Q: What does ML-r2SCAN with HSE06 band edges give for a Si-on-Te antisite defect (SiTe) in CuAlSi2TeS5 (No. 3) (in the growth that favours it most) (remark: further charges may be stable)?
A: The defect formation enthalpy with the Fermi energy at midgap is 2.77 eV.

Task: estimate the ML-r2SCAN meta-GGA result for Ba6PtIn2O(111) surface (No. 225).
Answer: surface energy per unit area 0.48 J/m²

Task: estimate the ML-r2SCAN meta-GGA result for CeTi7O16 (P-1).
Answer: bulk modulus 176 GPa

Q: What does ML-HSE06 + spin-orbit coupling give for the In0.625Al0.3125Ga0.0625As/Al0.5625Ga0.4375As0.4375Sb0.5625 heterojunction, pseudomorphic on MgSe(110) (remark: this method failed a lab check)?
A: The conduction band offset (Al0.5625Ga0.4375As0.4375Sb0.5625 relative to In0.625Al0.3125Ga0.0625As) is 0.75 eV.

Q: What does ML-r2SCANh give for La2SnO5 (Pnma)?
A: The electronic dielectric constant is 3.92.

Task: estimate the ML-r2SCAN with HSE06 band edges result for P vacancy in ZnSnP2 (I-42d) (remark: further charges may be stable).
Answer: (−1/0) CTL above the VBM 0.94 eV

Task: estimate the ML-r2SCAN+rVV10 with HSE06 band edges result for the Se vacancy (VSe) in AgAlTeSe (No. 24) (remark: further charges may be stable).
Answer: (−1/0) CTL above the VBM 1.59 eV

Task: estimate the ML-r2SCAN+rVV10 on a learned potential's paths result for Te migration by the interstitial mechanism in Ag2SnTeS (C2/c) (path: the easiest).
Answer: migration barrier 0.36 eV

Q: What does ML-r2SCAN+rVV10 give for the HfTe2/single-layer HfSe2 contact?
A: The work per unit area to rigidly separate the interface is 0.23 J/m².

Q: What does ML-r2SCAN+rVV10 give for TiPb2O5 (No. 8)?
A: The formation energy from the elements is -1.98 eV per atom.

Task: estimate the ML model of a dielectric-dependent hybrid + spin-orbit coupling result for the KTaO3/La0.5Y0.5LuO3 heterojunction, pseudomorphic on GdScO3(001) (remark: this method failed a lab check).
Answer: valence band offset (KTaO3 relative to La0.5Y0.5LuO3) -0.59 eV

Task: estimate the ML-r2SCAN meta-GGA result for Fe5Ag2TePd8 (No. 166).
Answer: formation energy from the elements -0.09 eV per atom

Task: estimate the ML-r2SCAN+rVV10 result for Tl2O(0001) (R-3m) on Mo(110) (Im-3m) (remark: this method failed a lab check).
Answer: ideal work of separation (W_sep) 1.61 J/m²

Task: estimate the ML-r2SCAN meta-GGA result for Ba2Ge3O8(001) surface (No. 47).
Answer: ionization potential (IP) 4.73 eV

Task: estimate the ML-r2SCAN with HSE06's shift result for amorphous Nb79Te21 oxide (remark: a learned potential made the glass; this method failed a lab check).
Answer: predicted optical band gap (Tauc) 3.89 eV

Task: estimate the ML-r2SCAN meta-GGA result for Ir2Si (No. 62).
Answer: intraband plasma frequency 3.23 eV

Q: What does ML-r2SCAN+rVV10 give for amorphous Sn0.33Ga0.27Zn0.25Al0.15O1.54 (remark: a learned potential made the glass)?
A: The volumetric mass density is 5.61 g/cm3.

Task: estimate the ML-r2SCAN+rVV10 result for LaSn3(110) (Pm-3m) on CrCl3(0001) (R-3) (remark: this method failed a lab check).
Answer: ideal work of separation (W_sep) 0.70 J/m²

Q: What does ML-r2SCAN meta-GGA give for Au in Ti at 600 K?
A: The free energy of solute segregation to grain boundaries is -0.34 eV.

Task: estimate the ML-r2SCAN meta-GGA result for B7Co6Fe10Ni77 glass (remark: a learned potential made the glass; the modulus is about 15% above a fully relaxed glass's).
Answer: modulus of elasticity 129 GPa

Task: estimate the ML-r2SCAN with HSE06 band edges result for Pd on top of GaN(0001) (remark: this method failed a lab check).
Answer: φBn 1.47 eV

Task: estimate the ML-HSE06 hybrid DFT result for amorphous Ta52Sc24Al12Si12 oxide (remark: a learned potential made the glass).
Answer: predicted E_gap (incl. tail states) 4.91 eV

Task: estimate the ML-HSE06 hybrid DFT result for amorphous As27Se31Si21Te21 (remark: a learned potential made the glass).
Answer: predicted E_gap (excl. tail states) 2.04 eV

Task: estimate the ML-r2SCAN+rVV10 result for Sc12Al5FeCuBi5(20-1) surface (No. 1).
Answer: E_vac − EF 3.71 eV